AgNa3O2 (Ibam) was studied in ML-HSE06, where its predicted least direct gap equals 2.52 eV.

Bi3PS3O3 (R-3m) was studied in ML-r2SCAN+rVV10 shifted to the HSE06 gap, where its direct absorption at 589 nm equals 0.3 per μm.

La2Ir3SiGe4 (P-4m2) was studied in ML-r²SCAN, where its interband ε2 (1.25 eV) equals 25.0.

Within ML-r2SCAN+U, Y2FeSbO7 (Imma) (at 300 K) is found to have a tunnelling percent of conductivity of 26.1.

Within ML-r²SCAN, ordered MgTe0.5S1.5 (Cc) is found to have a largest shear thickness coupling k2 of 6.4 %.

Within ML-r2SCAN+rVV10 shifted to the HSE06 gap, VAgNa2Se4 (Fddd) is found to have an onset of direct absorption at 1 per μm of 1.96 eV.

Within ML-r²SCAN, TiZn2Si (P21/m) is found to have an interband ε2 (1 eV) of 32.1.

Within ML-r²SCAN, Ti4ZrS8 (R-3m) is found to have a reflectance (633 nm) of 30.8 %.